Machine-learning estimates for known or invented materials.

ML-r2SCAN+rVV10 with HSE06 band edges run on monolayer Bi2Te3 on Sb(01-12) (remark: this method failed a lab check) finished: electron injection barrier = -0.62 eV
ML-r2SCAN with HSE06 band edges run on Pb on O-terminated diamond(001) (remark: this method failed a lab check) finished: electron injection barrier = 3.28 eV